Rough figures, taken from calculations and perturbed at random.

The approximate r²SCAN with hybrid band edges valence band lineup (4H-SiC measured from Al0.6Sc0.4O1.5) for the 4H-SiC/a-Al0.6Sc0.4O1.5 interface (remark: a learned potential made the glass) is about 2.2 eV.
For a SnS/MoSSe van der Waals heterostructure, the conduction band lineup (SnS measured from MoSSe) expected from approximate r²SCAN+rVV10 with HSE06 band edges is about 0.52 eV.
With approximate r2SCAN, the ΔE_seg (bulk Ge → interface) for interstitial F at the GaAs/Ge(110) interface (1.46×10¹⁴ atoms/cm²) is about -0.33 eV.
The valence band lineup (Na3As measured from SrP) for the hexagonal Na3As(10-11)/hexagonal SrP(10-10) heterojunction, according to approximate r²SCAN+rVV10 with HSE06 band edges, is about -0.69 eV.
Here the conduction band lineup (WSSe measured from MoS2) for WSSe on MoS2 is given by approximate r²SCAN+rVV10 with HSE06 band edges as about 1.16 eV.
Approximate r2SCAN ΔE_seg (bulk Ge → interface) for Be substituting for Ge or Si at the interface between Si0.5Ge0.5 and the Ge(001) substrate (0.78×10¹⁴ atoms/cm²) (remark: the alloy is an ordered stand-in): about 0.1 eV.
This section concerns Al hopping between interstitial positions in orthorhombic yttrium trifluoride (charge state +3), whose migration barrier height along [0 1 0] in approximate r2SCAN is 1.48 eV.
The short answer is that the approximate r2SCAN impurity segregation energy (interface minus bulk GaAs) for a substitutional N impurity (As or P site) at the In0.5Ga0.5P/GaAs(001) interface (0.78×10¹⁴ atoms/cm²) is -0.17 eV.
Estimated migration barrier ΔE_m in all three dimensions (upper limit) for Mg hopping between interstitial positions in β-gallia (charge state +2) (approximate r2SCAN): about 0.8 eV.
Method: approximate r²SCAN (VASP, relaxed); property: E_seg (bulk → site); structure: Ga_Si at the a-Ti0.50Si0.50/Si contact (plane 3, site 4, 4 Si neighbours, sample 14); value: about -0.8 eV.
